Estimates, from a fitted model

compound | ML-estimated volume per atom [Å³ per atom]
Ag2Co3H2Nb2O10: 11.3
La21Mn8Pb7Si12: 26
Ge5Ir3Lu2: 17.3
K3LiO6Ru2: 14.6
AlCo4Cu3O12: 9.1
Al4Gd2Se9: 25
Ca2IrO5 (Pnma): 12.5
CrF6Zr: 16.9
C5CdN6S4Zn2: 19.1
C2Ga2Hg2O: 16.3
AgCaTe3Y: 29
La1.5Sm0.5Sc2Si2O: 21
K3NNb3O9Ti: 14.0
CdNdO3Rb: 17.1
TbTe2Ag: 29
Br23Eu3Fe2Rb3Se2: 33
AsNa3Te3: 31
Br3Cl4K9O4S3: 27
F10NiY6: 15.8
KCu0.95Co0.05O2: 17.3
PbAg5C4O2Br: 17.7
CuMgO6Y2: 11.3
Na2C3O4F8H6 (P-1): 10.9
Ge2KO7SrYb: 14.7